Estimated by a model fitted to DFT

According to ML-predicted r2SCAN+rVV10, Ni(001) on HfO2(001) (tetragonal zirconia structure) (remark: this method failed a lab check: a work of adhesion's change between two substrates) has a work of separation of 1.63 J/m².
According to ML-predicted r2SCAN+rVV10, cubic ErMg(100)/orthorhombic Ca2Ga2O5(110) (remark: this method failed a lab check: work of separation) has a work of separation of 2.38 J/m².
According to ML-predicted r2SCAN+rVV10, tetragonal V3S(101)/cubic LiTl(110) has a work of separation of 1.86 J/m².
According to ML-predicted r2SCAN+rVV10, tetragonal SnO2(110)/tetragonal Na2HgO2(001) has a work of separation of 0.61 J/m².